Surrogate-model predictions

With surrogate r2SCAN+rVV10, we obtain for the α-Ti3SiC2(0001)/cubic LaCd(100) interface a work of separation W_sep of 3.21 J m⁻².

With surrogate r2SCAN+rVV10, we obtain for the orthorhombic OsP2(010)/SiO2(101) [I-42d] interface a work of separation W_sep of 1.91 J m⁻².

With surrogate r2SCAN+rVV10, we obtain for the trigonal HfTe2(0001)/tetragonal Ba2HfS4(110) interface (remark: this method failed a lab check: work of separation) a work of separation W_sep of 0.22 J m⁻².

Calculations on C2/m Ni3Sn4(001) on Fm-3m Ca(111) with surrogate r2SCAN+rVV10 yield a work of separation W_sep of 1.9 J m⁻².

With surrogate r2SCAN+rVV10, we obtain for I4/m Ti5Te4(100) on F-43m CdS(110) (remark: this method failed a lab check: work of separation) a work of separation W_sep of 0.3 J m⁻².

Calculations on Co(0001) on a TiAl-terminated Ti3AlC(111) substrate with surrogate r2SCAN+rVV10 (remark: this method has passed no lab check, and failed one on pairs that react) yield a work of separation W_sep of 4.65 J m⁻².

With surrogate r2SCAN+rVV10, we obtain for the fcc Au(100)/half-Heusler YNiSb(110) interface (remark: this method failed a lab check: work of separation) a work of separation W_sep of 2.31 J m⁻².

Calculations on K(110) on Sr-ended SrSnO3(010) (orthorhombic perovskite structure) with surrogate r2SCAN+rVV10 (remark: this method failed a lab check: a work of adhesion's change between two substrates) yield a work of separation W_sep of 0.54 J m⁻².

Calculations on I4/mcm Hf2Si(001) on Pm-3m MgAg(100) with surrogate r2SCAN+rVV10 yield a work of separation W_sep of 3.01 J m⁻².

With surrogate r2SCAN+rVV10, we obtain for Pnma SrZnO2(001) on Fd-3m CoAl2O4(111) a work of separation W_sep of 1.83 J m⁻².

With surrogate r2SCAN+rVV10, we obtain for the TaN(10-10) [P-6m2]/cubic Li2AgSb(100) interface (remark: this method failed a lab check: work of separation) a work of separation W_sep of 1.35 J m⁻².

Calculations on the tetragonal YSi2(101)/orthorhombic BaH2(100) interface with surrogate r2SCAN+rVV10 (remark: this method failed a lab check: work of separation) yield a work of separation W_sep of 1.22 J m⁻².

With surrogate r2SCAN+rVV10, we obtain for the cubic V3Ge(100)/hexagonal NbN(10-10) interface a work of separation W_sep of 3.14 J m⁻².

Calculations on the trigonal MgI2(0001)/monoclinic ZnSiO3(100) interface with surrogate r2SCAN+rVV10 yield a work of separation W_sep of 0.37 J m⁻².

With surrogate r2SCAN+rVV10, we obtain for P42/mnm RuO2(101) on Pm-3m RuAl(110) a work of separation W_sep of 3.14 J m⁻².

Calculations on Ca(001) on LaGaO3(010) (orthorhombic perovskite structure) with surrogate r2SCAN+rVV10 (remark: this method failed a lab check: a work of adhesion's change between two substrates) yield a work of separation W_sep of 3.36 J m⁻².

With surrogate r2SCAN+rVV10, we obtain for the tetragonal MoSi2(101)/triclinic Te3SeO8(001) interface (remark: this method failed a lab check: work of separation) a work of separation W_sep of 0.61 J m⁻².

With surrogate r2SCAN+rVV10, we obtain for R-3m PdCoO2(0001) on P3121 GeO2(10-10) (remark: this method failed a lab check: work of separation) a work of separation W_sep of 3.84 J m⁻².

With surrogate r2SCAN+rVV10, we obtain for the orthorhombic Ni3B(010)/hexagonal TiB2(0001) interface a work of separation W_sep of 5.98 J m⁻².

With surrogate r2SCAN+rVV10, we obtain for Fm-3m Pd(100) on Pm-3m YAg(111) a work of separation W_sep of 3.88 J m⁻².

Calculations on P42/mnm MgF2(100) on Fm-3m BaS(100) with surrogate r2SCAN+rVV10 yield a work of separation W_sep of 0.63 J m⁻².

Calculations on Y(0001) on HfGeO4(112) (scheelite structure) with surrogate r2SCAN+rVV10 (remark: this method failed a lab check: a work of adhesion's change between two substrates) yield a work of separation W_sep of 3.31 J m⁻².

With surrogate r2SCAN+rVV10, we obtain for the tetragonal Ta2B(101)/tetragonal Pd4S(110) interface a work of separation W_sep of 5.2 J m⁻².

With surrogate r2SCAN+rVV10, we obtain for Rh(001) on a MgTiO3(10−14) substrate (remark: this method failed a lab check: a work of adhesion's change between two substrates) a work of separation W_sep of 1.34 J m⁻².

Calculations on the cubic NdSe(100)/cubic Mo3Ga(110) interface with surrogate r2SCAN+rVV10 yield a work of separation W_sep of 2.49 J m⁻².

Calculations on Fm-3m ScAs(100) on P63/mmc Ti2AlC(0001) with surrogate r2SCAN+rVV10 yield a work of separation W_sep of 3.22 J m⁻².

Calculations on Pnnm NiSb2(110) on Pnma FeB(210) with surrogate r2SCAN+rVV10 yield a work of separation W_sep of 2.47 J m⁻².

With surrogate r2SCAN+rVV10, we obtain for the antifluorite Ir2P(100)/cubic SrMg(100) interface a work of separation W_sep of 3.68 J m⁻².

Calculations on the cubic Cu3NbS4(100)/cubic AlP(100) interface with surrogate r2SCAN+rVV10 yield a work of separation W_sep of 1.43 J m⁻².

With surrogate r2SCAN+rVV10, we obtain for the cubic PtAl(111)/cubic AcH2(111) interface a work of separation W_sep of 2.9 J m⁻².

With surrogate r2SCAN+rVV10, we obtain for P63/mmc Tc(0001) on I4/mmm WSi2(110) a work of separation W_sep of 5.21 J m⁻².

With surrogate r2SCAN+rVV10, we obtain for the monoclinic Co2Al9(101)/α-GaGeTe(0001) interface (remark: this method failed a lab check: work of separation) a work of separation W_sep of 0.65 J m⁻².